Estimates, from a fitted model

ML-estimated formation energy [eV atom⁻¹]
ReVNd2H4O7 -2.19
strontium iron fluoride (Sr3Fe2F12) -3.44
Cr3Al7Sb3As7 -0.38
TlAg2S2 -0.19
Yb-Rh compound YbRh3 -0.47
sodium magnesium telluride (Na4MgTe3) -1.07
B2MgO4 -2.91
Cs2TeH10N2O14 -0.95
cobalt germanide (Co3Ge) -0.13
Na2PtCl4 -1.45
Li3NaS2 -1.46
yttrium tantalum gallium germanide (Y4TaGaGe5) -0.80
LaNbSb0.2O3.8 -3.27
BiGd3 -0.66
SnIr2 -0.13
CaH4I2O2 -1.34